Machine-learning estimates, not calculations

According to ML-r2SCAN+rVV10, ScPtSb(100) (F-43m) deposited on CdTe(100) (F-43m) has an ideal work of separation of 1.39 J m-2.

According to ML-r2SCAN+rVV10, VB2(10-12) (P6/mmm) deposited on NiAl(110) (Pm-3m) has an ideal work of separation of 3.57 J m-2.

At the ML-r2SCAN+rVV10 level, R-3m Ca2Pt3O8(0001) on P-3m1 HfSe2(0001) shows an ideal work of separation of 0.37 J m-2.

At the ML-r2SCAN+rVV10 level, Pm-3m LaSn3(110) on P63/mmc Tm(0001) shows an ideal work of separation of 2.48 J m-2.